Properties predicted by machine learning for known or invented materials (not calculations):

Within ML-r²SCAN, Zr4AgPdC2 [Amm2, No. 38] is found to have a C33 of 251 GPa.
Within ML-r2SCAN+rVV10, Rb6HgSe4 [P6_3mc, No. 186] is found to have a C33 of 23 GPa.
Within ML-r2SCAN+rVV10 and r2SCAN, Ag3Ga3SiO8 [P-4, No. 81] is found to have a C33 of 119 GPa.
Within ML-r2SCAN+rVV10, Ta2LuSnTe4 [P2/m] is found to have a C33 of 103 GPa.
Ni2AuGaTe4 [I-42m, No. 121] was studied in ML-r2SCAN+rVV10, where its C33 equals 87 GPa.
ZrSc2Pd4Ru [P4/mmm, No. 123] was studied in ML-r²SCAN, where its C33 equals 210 GPa.
ZnCu2As6F36 [Fmm2, No. 42] was studied in ML-r2SCAN+U+rVV10, where its C33 equals 40 GPa.
Within ML-r2SCAN+rVV10 and r2SCAN, InAl2P3 [Cc, No. 9] is found to have a C33 of 154 GPa.
Within ML-r²SCAN, Ta3Sb2S6 [P6_3/mcm, No. 193] is found to have a C33 of 167 GPa.
Within ML-r²SCAN, PdAl2Fe3 [P4/mmm, No. 123] is found to have a C33 of 192 GPa.
Within ML-r²SCAN, Sc3Ni2Ru [P4/mmm, No. 123] is found to have a C33 of 201 GPa.
Al12Fe8Cu3Pd11 [P1, No. 1] was studied in ML-r²SCAN, where its C33 equals 236 GPa.
Ge3ZrO8 [Pmna] was studied in ML-r2SCAN+U, where its C33 equals 489 GPa.
Within ML-r²SCAN, NbMnAlIn [P6mm] is found to have a C33 of 176 GPa.
Tm9Al5In6S2O3 [P1, No. 1] was studied in ML-r²SCAN, where its C33 equals 137 GPa.
Within ML-r2SCAN+U, BaMn2(PO4)2 [R-3, No. 148] is found to have a C33 of 81 GPa.
GaSi2Sn2Bi [P-3] was studied in ML-r²SCAN, where its C33 equals 55 GPa.
Within ML-r²SCAN, PaMn8Cu35 [R-3m, No. 166] is found to have a C33 of 241 GPa.
Within ML-r2SCAN+rVV10, KY2Cl7 [P2_1/c, No. 14] is found to have a C33 of 35 GPa.
Within ML-r²SCAN, Ba2Au3Sr6 [Cmcm, No. 63] is found to have a C33 of 28 GPa.
Sc3HfPd2 [P4/mmm] was studied in ML-r²SCAN, where its C33 equals 133 GPa.
Within ML-r²SCAN, CsBaCo2Ni8As6 [Pnc2, No. 30] is found to have a C33 of 104 GPa.
Within ML-r²SCAN, La5Al11 [Imm2, No. 44] is found to have a C33 of 122 GPa.
Within ML-r²SCAN, LiYOSe [P4/nmm] is found to have a C33 of 95 GPa.
KAlBiP2HO9 [P-1, No. 2] was studied in ML-r²SCAN, where its C33 equals 113 GPa.
Y8IrAg2 [C2/m, No. 12] was studied in ML-r²SCAN, where its C33 equals 88 GPa.
Eu3LaIn [Cmcm, No. 63] was studied in ML-r²SCAN, where its C33 equals 45 GPa.
Within ML-r²SCAN, Nb2InCoPIr [I-42d, No. 122] is found to have a C33 of 328 GPa.
Within ML-r²SCAN, Ti5Ru4Ta [P4/mmm, No. 123] is found to have a C33 of 359 GPa.
MgBePt2 [P4/mmm, No. 123] was studied in ML-r²SCAN, where its C33 equals 219 GPa.
Mg12CoRhSe9S6 [P-42_1m, No. 113] was studied in ML-r2SCAN+rVV10, where its C33 equals 74 GPa.
Within ML-r²SCAN, Y5ZnSn3 [P6_3/mcm, No. 193] is found to have a C33 of 117 GPa.